Estimates from a network trained on simulations for possibly hypothetical materials.

a-TiO2-Ga2O3-Ta2O5 (molar ratio 60.1:25.2:14.7); an ML model of a learned potential; density (d): 5.03 g/cc
amorphous As13S9Te78; an ML model of a learned potential; density (d): 5.51 g/cc
a-SiO2-MgO-Y2O3 (molar ratio 78.9:15.8:5.3); an ML model of a learned potential; density (d): 2.58 g/cc
amorphous As36Sb17Se34Te13; an ML model of a learned potential; density (d): 4.89 g/cc